Rough figures, taken from calculations and perturbed at random

{"formula": "monoclinic HfO2", "case": "Sr on Hf's site next to Ta on Hf's site", "xc": "approximate HSE06", "thermodynamic 0/-1 level above the valence band [eV]": 0.26}